Calculated results with some random noise added

At the approximate DFT-r2SCAN level, interstitial B (B_i) diffusion in β-Ga2O3 in C2/m (triply positive) shows a migration barrier (along [0 1 0]) of 1.01 eV. According to approximate DFT-HSE06, B on Ge's site next to interstitial H in diamond-cubic Ge in Fd-3m has a binding energy (positive if they attract) (Fermi level at the conduction band's bottom) of 0.33 eV. At the approximate DFT-r2SCAN level, interstitial H (H_i) diffusion in bcc Ta in Im-3m shows a migration barrier (in all three dimensions) of 0.06 eV. According to approximate DFT-HSE06, B on Si's site next to interstitial Cu in diamond cubic Si in Fd-3m has a binding energy (positive if they attract) (Fermi level at the valence band's top) of 0.5 eV. According to approximate DFT-HSE06, a defect pair of a W-for-Hf substitution and a C-for-O substitution in m-HfO2 (remark: C_O–W_Hf can rearrange into a lower defect) has a binding energy (positive if they attract) (C_O(+1) + W_Hf(+1) → C_O–W_Hf(+2)) of 2.01 eV. According to approximate DFT-HSE06, a defect pair of a missing Si atom and a P-for-Si substitution in zinc-blende Si0.5Ge0.5 (ordered arrangement of the alloy atoms) (remark: P_Si–v_Si(-2) can rearrange into a lower defect; P_Si–v_Si can rearrange into a lower defect; P_Si(+1) can rearrange into a lower defect) has a binding energy (positive if they attract) (P_Si(+1) + v_Si(-3) → P_Si–v_Si(-2)) of 0.82 eV. At the approximate DFT-HSE06 level, a defect pair of an Al-for-Ge substitution and an Al-for-Ge substitution in rutile GeO2 shows a binding energy (positive if they attract) (Fermi level at the valence band's top) of 0.4 eV. At the approximate DFT-HSE06 level, a defect pair of a H interstitial and a H interstitial in ZnSe shows a transition level above valence band (+2/0) of -0.01 eV. According to approximate DFT-HSE06, a defect pair of a missing N atom and a Zr-for-Al substitution in AlN has a binding energy (positive if they attract) (Zr_Al(+1) + v_N(+1) → Zr_Al–v_N(+2)) of -0.07 eV. According to approximate DFT-HSE06, Si on B's site next to a vacancy of N in h-BN in P63/mmc (remark: Si_B–v_N(0) has rearranged away from the named sites) has a transition level above valence band (0/-1) of 4.33 eV. According to approximate DFT-HSE06, a defect pair of a C interstitial and a Ge-for-Si substitution in 4H-SiC has a binding energy (positive if they attract) (Ge_Si(0) + C_i(+2) → Ge_Si–C_i(+2)) of -0.52 eV. According to approximate DFT-HSE06, a defect pair of a H interstitial and a F interstitial in fluorite CaF2 has a binding energy (positive if they attract) (Fermi level at the conduction band's bottom) of 0 eV. At the approximate DFT-HSE06 level, Ga on P's site in zinc-blende InP in F-43m (remark: Ga_P(+1) can rearrange into a lower defect) shows a transition level below conduction band (+1/0) of 0.74 eV. According to approximate DFT-r2SCAN, v_Ni-mediated Cu_Ni diffusion in orthorhombic NiSi in Pnma has a migration barrier (along [0 1 0]) of 2.46 eV. According to approximate DFT-HSE06, Ge on Si's site next to interstitial H in beta-Si3N4 in P63/m has a binding energy (positive if they attract) (Ge_Si(0) + H_i(+1) → Ge_Si–H_i(+1)) of 0.24 eV. At the approximate DFT-HSE06 level, C on Si's site next to interstitial K in alpha-quartz SiO2 in P3221 (remark: the host may rearrange around C_Si–K_i(-1); some electrons of C_Si(-2) may be the host's own; the host may rearrange around C_Si(-2); the host may rearrange around K_i(-1)) shows a binding energy (positive if they attract) (Fermi level at the conduction band's bottom) of 1.74 eV. According to approximate DFT-HSE06, a defect pair of a P-for-S substitution and a Cl-for-S substitution in 2H-MoS2 in P6_3/mmc has a transition level below conduction band (0/-1) of 0.1 eV. At the approximate DFT-r2SCAN level, interstitial Sb (Sb_i) diffusion in zinc-blende ZnS in F-43m (singly negative) (remark: In r2SCAN a form with the displaced host atom further from the guest, or the host further rearranged, lies up to 0.2 eV below the lowest compact form) shows a migration barrier (in all three dimensions) of 0.62 eV. At the approximate DFT-HSE06 level, a defect pair of a N-for-As substitution and As on the Ga site in GaAs (remark: at or just beyond a band edge in HSE06) shows a transition level above valence band (+1/0) of 0.48 eV. At the approximate DFT-r2SCAN level, v_Ag-mediated Mg_Ag diffusion in Ag shows a migration barrier (in all three dimensions) of 0.73 eV. At the approximate DFT-HSE06 level, N on O's site next to Ti on Zr's site in monoclinic ZrO2 in P21/c shows a binding energy (positive if they attract) (N_O(-1) + Ti_Zr(-1) → N_O–Ti_Zr(-2)) of -0.63 eV. At the approximate DFT-HSE06 level, a defect pair of a Sc-for-Hf substitution and a N-for-O substitution in ordered Hf0.5Zr0.5O2 in Pc (ordered arrangement of the alloy atoms) shows a binding energy (positive if they attract) (between neutral defects) of 1.71 eV. According to approximate DFT-HSE06, a defect pair of a Te-for-P substitution and an O-for-P substitution in GaP (remark: the host may rearrange around O_P–Te_P(0)) has a binding energy (positive if they attract) (between neutral defects) of 2.12 eV. According to approximate DFT-HSE06, a defect pair of a B-for-Si substitution and an Al-for-Si substitution in HfSiO4 in I4_1/amd (remark: the host may rearrange around Al_Si–B_Si(+1); Al_Si–B_Si can rearrange into a lower defect) has a binding energy (positive if they attract) (Fermi level at the valence band's top) of -0.03 eV.